ML-r2SCAN gives BaLiLaTi2O7 (R3) a mean electron mass of 1.43 m_e.